formula	space group	method	surface energy per unit area [J/m2]
NaMgN (110) surface	Pnma	ML-r²SCAN	0.85